ML-r2SCAN+rVV10 gives Ge3MoSe4O4 (P-6m2) a specific heat at constant volume at 298 K of 0.362 kJ/(kg K). ML-r2SCAN meta-GGA gives Zr2Sc4Fe9Si3 (P4/nmm, #129) a vibrational Helmholtz free energy at 298 K of 1 meV atom⁻¹.